Values estimated by a neural network for materials that may not exist (not first-principles results):

Calculations on a Fe3Si/AlN(000-1) Schottky junction with ML-r2SCAN with HSE06 band edges (remark: this method failed a lab check) yield a barrier height ΦBn of 2.38 eV.
With ML-r2SCAN with HSE06 band edges, we obtain for a Ni2B/Ge(111) Schottky junction (remark: this method failed a lab check) a barrier height ΦBn of 0.61 eV.
Calculations on a PtSb/ZnO(0001) Schottky junction with ML-r2SCAN with HSE06 band edges (remark: this method failed a lab check) yield a barrier height ΦBn of -0.30 eV.
With ML-r2SCAN with HSE06 band edges, we obtain for TaRh3 on Si(110), with segregated Mg (remark: this method failed a lab check) a barrier height ΦBn of 0.62 eV.
With ML-r2SCAN with HSE06 band edges, we obtain for PtBi on diamond(110) (remark: this method failed a lab check) a barrier height ΦBn of 4.07 eV.
Calculations on a Ni3B/Ga2AsP(110) Schottky junction with ML-r2SCAN with HSE06 band edges (remark: this method failed a lab check) yield a barrier height ΦBn of 1.03 eV.
With ML-r2SCAN with HSE06 band edges, we obtain for HfSn on Si(001), with segregated Mo (remark: this method failed a lab check) a barrier height ΦBn of 0.32 eV.
With ML-r2SCAN with HSE06 band edges, we obtain for a Zr2Ni/GaN(0001) Schottky junction (remark: this method failed a lab check) a barrier height ΦBn of 0.67 eV.
With ML-r2SCAN with HSE06 band edges, we obtain for a HfNi2Si2/AlGaN2(0001) Schottky junction (remark: this method failed a lab check) a barrier height ΦBn of 0.99 eV.
With ML-r2SCAN with HSE06 band edges, we obtain for a RhO2/Ge(001) Schottky junction (remark: this method failed a lab check) a barrier height ΦBn of 0.58 eV.
With ML-r2SCAN with HSE06 band edges, we obtain for a TiAl3/Ge(110) Schottky junction (remark: this method failed a lab check) a barrier height ΦBn of 0.45 eV.
With ML-r2SCAN with HSE06 band edges, we obtain for a CrB/AlN(0001) Schottky junction (remark: this method failed a lab check) a barrier height ΦBn of 2.72 eV.
With ML-r2SCAN with HSE06 band edges, we obtain for ZrAl3 on InGaAs2(001) (remark: this method failed a lab check) a barrier height ΦBn of -0.18 eV.
Calculations on a V/N-terminated diamond(111) Schottky junction with ML-r2SCAN with HSE06 band edges (remark: this method failed a lab check) yield a barrier height ΦBn of 2.95 eV.
Calculations on a ScPd2Ga/3C-SiC(110) Schottky junction with ML-r2SCAN with HSE06 band edges (remark: this method failed a lab check) yield a barrier height ΦBn of 0.68 eV.
Calculations on a ZrSi/c-BN(001) Schottky junction with ML-r2SCAN with HSE06 band edges (remark: this method failed a lab check) yield a barrier height ΦBn of 3.29 eV.